Crystal  Symmetry  Case  Theory  Defect formation energy E_form of a closely spaced antisite pair [eV]
LaTaGe3  P63/mmc  Ta_Ge–Ge_Ta double antisite, charge: 0  ML-DFT-r2SCAN  3.67
Na5Tb4Ge4O16F  I-4  Na_Tb–Tb_Na double antisite, charge: 0  ML-DFT-r2SCAN  1.24
Mo3Co2C  P4132  C_Mo–Mo_C double antisite, charge: 0  ML-DFT-r2SCAN  5.81
NiSn2PdS2  Cmc21  Sn_S–S_Sn double antisite, charge: 0  ML-DFT-r2SCAN  1.85
ordered Hf0.875Ti0.125O2  P1  Hf_Ti–Ti_Hf double antisite, charge: 0  ML-DFT-r2SCAN  -0.18
Cs2Te2  Cmmm  Cs_Te–Te_Cs double antisite, charge: 0  ML-DFT-r2SCAN  2.55
TbPtSb  F-43m  Sb_Pt–Pt_Sb double antisite, charge: 0  ML-DFT-r2SCAN  4.70
WMoSe4  P-6m2  Mo and W on each other's sites, charge: 0  ML-r²SCAN+rVV10  -0.04
LaZn2  Fd-3m  La_Zn–Zn_La double antisite, charge: 0  ML-DFT-r2SCAN  1.86
CoGe  P213  Ge and Co on each other's sites, charge: 0  ML-DFT-r2SCAN  2.73
Ti5Sc4Rh  Immm  Sc_Rh–Rh_Sc double antisite, charge: 0  ML-DFT-r2SCAN  1.10
Ho4Se  Pbcm  Se_Ho–Ho_Se double antisite, charge: 0  ML-DFT-r2SCAN  2.97
WB2C2  P-6m2  B and W on each other's sites, charge: 0  ML-DFT-r2SCAN  8.23
PdAu2F8  P21/c  Au_Pd–Pd_Au double antisite, charge: 0  ML-DFT-r2SCAN  1.34
Li2Mg2B2C5O16  P21  Mg_C–C_Mg double antisite, charge: 0  ML-DFT-r2SCAN  3.24
La4Al2O9  C222  Al_La–La_Al double antisite, charge: 0  ML-DFT-r2SCAN  4.18
Re3C2  R-3m  C_Re–Re_C double antisite, charge: 0  ML-DFT-r2SCAN  10.23
Sn5O(PO4)6  R-3  Sn_P–P_Sn double antisite, charge: 0  ML-DFT-r2SCAN  3.76
SrNb2Al2O9  P4212  Al_Nb–Nb_Al double antisite, charge: 0  ML-DFT-r2SCAN  1.14
Ca3SnHRuO8  P-1  Sn_Ru–Ru_Sn double antisite, charge: 0  ML-DFT-r2SCAN  0.06
Hf3Zr2Sc17Se28  Immm  Sc_Hf–Hf_Sc double antisite, charge: 0  ML-DFT-r2SCAN  -0.18
Sr2AuN  Cmcm  Au_Sr–Sr_Au double antisite, charge: 0  ML-DFT-r2SCAN  2.78
MgFeGe  P4/nmm  Mg_Fe–Fe_Mg double antisite, charge: 0  ML-DFT-r2SCAN  1.41
EuHgAu  P63mc  Hg_Au–Au_Hg double antisite, charge: 0  ML-DFT-r2SCAN  0.31
AcBi2  Cmce  Bi_Ac–Ac_Bi double antisite, charge: 0  ML-DFT-r2SCAN  2.77
ordered GaAs0.5P0.5  R3m  As_Ga–Ga_As double antisite, charge: 0  ML-r²SCAN+rVV10  2.79
In4Mg5  Cmmm  Mg_In–In_Mg double antisite, charge: 0  ML-DFT-r2SCAN  0.21
BaGa2ZrO6  P-1  O_Ga–Ga_O double antisite, charge: 0  ML-DFT-r2SCAN  7.17
Ag2PdS2  Immm  Ag_Pd–Pd_Ag double antisite, charge: 0  ML-DFT-r2SCAN  0.83
Y4CdOSe6  P63mc  Cd_Y–Y_Cd double antisite, charge: 0  ML-DFT-r2SCAN  1.41
LaAu7Zn5  Imm2  Au_La–La_Au double antisite, charge: 0  ML-DFT-r2SCAN  1.83
CoSc2Se4  Fd-3m  Co_Sc–Sc_Co double antisite, charge: 0  ML-DFT-r2SCAN  1.43